Surrogate-model predictions for known or invented materials (not first-principles results).

[ML-r2SCAN] KPO2F2 (Pnma), neutral F vacancy, F-rich: E_f = 5.56 eV
[ML-r2SCAN] O7Si2Tm2 (#62), at a temperature of 300 K: monoisotopic lattice thermal conductivity = 7.1 W/mK
[ML-HSE06] Hf3Si8Ti10 (#180): predicted bandgap = 0.00 eV
[ML-HSE06] Ca3Mg45N32 (#146), (2-1-13)-oriented surface, from the bulk band edges: ionization energy = 4.01 eV